Surrogate-model predictions

Compound; Method; Remark; Interfacial work of separation [J/m^2]
Li3PO4(110) with a CoAl(110) overlayer; ML-predicted r2SCAN+rVV10; this method failed a lab check: a work of adhesion's change between two substrates; 0.52